Ta3Ge(1 1 1) in Cmcm by ML-r²SCAN => surface energy 2.5 J/m2
K6Sb2O(1 1 -1) in P2 by ML-r²SCAN+rVV10 => surface energy 0.3 J/m2
B2MoTc in Fm-3m, (221) surface by ML-GGA-PBEsol => surface energy 2.6 J/m2
BaGdAgSe3(1 1 2) in Cmcm by ML-r²SCAN+rVV10 => surface energy 0.7 J/m2